Ra4PdCu8 (space group Pmm2) / ML-r²SCAN / volume per atom: 24.3 Å^3/atom